Values estimated by a neural network for materials that may not exist (not simulated directly).

[ML-r2SCAN meta-GGA] DyPdGa (P63mc, #186): electron-phonon resistivity at 300 K = 45.7 μΩ·cm
[ML-r2SCAN meta-GGA] Si-Fe glass (38 at.% Fe, balance Si) (remark: a learned potential made the glass): formation energy E_f = -0.03 eV atom⁻¹
[ML-r2SCAN meta-GGA] silicon tantalum oxide glass (Si0.51Ta0.49O2.245) (remark: a learned potential made the glass): static relative permittivity = 8.8
[ML-r2SCAN+rVV10 with HSE06 band edges] LiSi2BO6 (C2, #5), Li_i (remark: further charges may be stable): charge-state transition level (0/−1) referenced to the VBM = 6.69 eV
[ML-r2SCAN+D4] ScS2 (P-3m1): B0 = 33.6 GPa
[ML-r2SCAN meta-GGA] RhTe on AlN(0001): interfacial energy = 2.00 J/m^2
[ML-r2SCAN meta-GGA] ilmenite-type CaSnO3: static dielectric constant = 10.1
[ML-r2SCAN meta-GGA] Y2Cu9Zn8 (R-3m, #166): electron-phonon resistivity at 300 K = 22.9 μΩ·cm
[an ML model of a dielectric-dependent hybrid with spin–orbit coupling] NaTaO3/Ba0.5Sr0.5TiO3 heterostructure, (001) orientation, at the in-plane lattice constant of K0.5Ag0.5SbO3 (remark: this method failed a lab check): band offset VBM(NaTaO3) − VBM(Ba0.5Sr0.5TiO3) = -0.49 eV
[ML-HSE06 with spin–orbit coupling] GaAs0.5P0.4375Sb0.0625/CdMgS (18.75% Cd) heterostructure, (001) orientation, at the in-plane lattice constant of Si0.9375Sn0.0625 (remark: this method failed a lab check): band offset VBM(GaAs0.5P0.4375Sb0.0625) − VBM(Cd0.1875Mg0.8125S) = 2.20 eV
[ML-r2SCAN meta-GGA] NiAuBi3 (P21/m, #11): enthalpy of formation = 0.04 eV atom⁻¹
[ML-r2SCAN meta-GGA] Au (Fm-3m), dilute Pd solute: dissolution energy from the elemental solute = -0.25 eV
[ML-HSE06 hybrid DFT] Ba7La6Bi6O16 (Cmmm, #65): predicted band gap = 0.00 eV
[ML-r2SCAN meta-GGA] ReO3/β-Ga2O3(100) metal-semiconductor junction: interfacial energy = 0.85 J/m^2
[ML-r2SCAN meta-GGA] Rh2HfAl (Fm-3m): intraband plasma frequency = 4.74 eV
[ML-r2SCAN+rVV10] Lu2MgS4 (P1, #1) (remark: without LO-TO splitting): top zone-centre optical mode = 362 cm^-1